| Formula | Symmetry | System | Theory | Formation energy [eV] |
|---|---|---|---|---|
| hexagonal Ag12MnO14Se3Te3 | P63/mmc, No. 194 | neutral Ag vacancy (V_Ag), Ag-rich limit | ML-DFT (r2SCAN) | 0.26 |
| monoclinic BaNbO6PrSr | P21, No. 4 | neutral O vacancy (V_O), O-rich limit | ML-DFT (r2SCAN) | 6.48 |
| hexagonal Au2CsSb2Sc | P63/mmc, No. 194 | neutral Sc vacancy (V_Sc), Sc-rich limit | ML-DFT (r2SCAN) | 3.28 |
| YCu3B | Pm-3m | neutral Y vacancy, Y-rich | ML-DFT (r2SCAN) | 3.11 |
| monoclinic AgCa2LaSe4 | P2/m, No. 10 | neutral Ag vacancy (V_Ag), Ag-rich limit | ML-r²SCAN+rVV10 | 0.57 |
| Na2Rh3Ga5 | Cmc21 | neutral Na vacancy, Na-rich | ML-DFT (r2SCAN) | 1.05 |
| trigonal N9Nb2NpSr6 | P3m1, No. 156 | neutral N vacancy (V_N), N-rich limit | ML-DFT (r2SCAN) | 2.10 |
| CsAgTiTeSe2 | Cmcm | neutral Ag vacancy, Ag-rich | ML-r²SCAN+rVV10 | 0.29 |